Task: estimate the ML-r2SCANh result for GaZn$_4$Al$_3$Te$_4$As$_4$ [C2/c].
Answer: static dielectric constant 10.6

Task: estimate the ML-HSEsol result for In$_4$CdTe$_7$ [P1].
Answer: static dielectric constant 11.3

Task: estimate the ML-r2SCANh result for AuLaO$_2$ [R-3m].
Answer: static dielectric constant 12.0

Q: What does ML-r2SCAN and r2SCAN+rVV10 give for BaSrOS [P-1]?
A: The static dielectric constant is 13.3.